Estimates for ideal, clean interfaces

According to ML-estimated r2SCAN+rVV10, Ag (111) deposited on TiAl (110) has an interface separation energy of 2.4 J/m^2.
At the ML-estimated r2SCAN+rVV10 level, Pd13Te3 (100) deposited on TaB (010) shows an interface separation energy of 5.5 J/m^2.
According to ML-estimated r2SCAN+rVV10, NiSb2 (110) deposited on CoSn2 (101) has an interface separation energy of 1.7 J/m^2.
According to ML-estimated r2SCAN+rVV10, FeAl6 (001) deposited on SrPd5 (10-10) has an interface separation energy of 4.4 J/m^2.
At the ML-estimated r2SCAN+rVV10 level, RuAl (110) deposited on CuInS2 (101) (remark: this method failed a lab check: work of separation) shows an interface separation energy of 1.9 J/m^2.
According to ML-estimated r2SCAN+rVV10, Fmmm Rb2P3(001) on I-42d AgInTe2(001) has an interface separation energy of 0.6 J/m^2.
According to ML-estimated r2SCAN+rVV10, Ti2O3 (11-20) deposited on NbP (001) has an interface separation energy of 3 J/m^2.
At the ML-estimated r2SCAN+rVV10 level, TaNi2 (001) deposited on ThGe (100) shows an interface separation energy of 3.5 J/m^2.
According to ML-estimated r2SCAN+rVV10, TaC (100) deposited on Sr3GeO (010) (remark: this method failed a lab check: work of separation) has an interface separation energy of 1.2 J/m^2.
According to ML-estimated r2SCAN+rVV10, Ni (110) deposited on Li2ZrF6 (10-10) (remark: this method failed a lab check: work of separation) has an interface separation energy of 0.5 J/m^2.
According to ML-estimated r2SCAN+rVV10, Ir2Si (001) deposited on Ag3Sn (100) has an interface separation energy of 2.5 J/m^2.
According to ML-estimated r2SCAN+rVV10, Ti(0001) on Mo-ended Mo2B(001) (CuAl2 structure) (remark: this method has passed no lab check, and failed one on pairs that react) has a work of interfacial separation per unit area of 5.2 J/m^2.
At the ML-estimated r2SCAN+rVV10 level, ZrRu (100) deposited on RbBr (100) (remark: this method failed a lab check: work of separation) shows an interface separation energy of 0.7 J/m^2.
According to ML-estimated r2SCAN+rVV10, IrGe (101) deposited on TiSb2 (101) has an interface separation energy of 2.1 J/m^2.
At the ML-estimated r2SCAN+rVV10 level, Mo (100) deposited on LaCuO3 (01-12) shows an interface separation energy of 6 J/m^2.
According to ML-estimated r2SCAN+rVV10, Cd (0001) deposited on ScRh3 (111) has an interface separation energy of 2.6 J/m^2.
According to ML-estimated r2SCAN+rVV10, Mo5Si3 (110) deposited on Ti3AlN (110) has an interface separation energy of 4.2 J/m^2.
According to ML-estimated r2SCAN+rVV10, a film of Co (0001) on RhSi (110) (FeSi structure) (remark: this method has passed no lab check, and failed one on pairs that react) has a work of interfacial separation per unit area of 3.4 J/m^2.
According to ML-estimated r2SCAN+rVV10, P42/nmc Nb4O5(201) on P-3m1 Nd2O2Se(0001) (remark: this method failed a lab check: work of separation) has an interface separation energy of 1.8 J/m^2.
According to ML-estimated r2SCAN+rVV10, I4/mmm TiAl3(112) on Cmcm SrSn(001) has an interface separation energy of 1.3 J/m^2.
According to ML-estimated r2SCAN+rVV10, Pm-3m NbO(100) on P-62m TaN(11-20) has an interface separation energy of 5.1 J/m^2.
At the ML-estimated r2SCAN+rVV10 level, SrBi2Ta2O9 (100) deposited on CaS (100) shows an interface separation energy of 1.2 J/m^2.
According to ML-estimated r2SCAN+rVV10, I4/mmm In(110) on P63/mmc Re(10-10) has an interface separation energy of 2.8 J/m^2.
According to ML-estimated r2SCAN+rVV10, C2/c BiVO4(11-1) on Pnnm RuSb2(010) has an interface separation energy of 0.4 J/m^2.
At the ML-estimated r2SCAN+rVV10 level, ZrS (001) deposited on AlP (100) (remark: this method failed a lab check: work of separation) shows an interface separation energy of 0.5 J/m^2.
At the ML-estimated r2SCAN+rVV10 level, Au (111) deposited on ErMg (100) shows an interface separation energy of 3.4 J/m^2.
At the ML-estimated r2SCAN+rVV10 level, Hf5Al3N (10-11) deposited on RbYS2 (10-14) (remark: this method failed a lab check: work of separation) shows an interface separation energy of 1.2 J/m^2.
According to ML-estimated r2SCAN+rVV10, BaAg2 (112) deposited on hexagonal NbN (10-10) has an interface separation energy of 1.6 J/m^2.
At the ML-estimated r2SCAN+rVV10 level, In (001) deposited on ZrRu (111) shows an interface separation energy of 3.5 J/m^2.
At the ML-estimated r2SCAN+rVV10 level, Pbcn FeAl3Si2(100) on Pnnm InS(010) (remark: this method failed a lab check: work of separation) shows an interface separation energy of 1.3 J/m^2.
According to ML-estimated r2SCAN+rVV10, Sc3InN (111) deposited on Yb (110) has an interface separation energy of 2 J/m^2.
At the ML-estimated r2SCAN+rVV10 level, Fd-3m MgCu2(110) on Fm-3m PbF2(110) (remark: this method failed a lab check: work of separation) shows an interface separation energy of 1.2 J/m^2.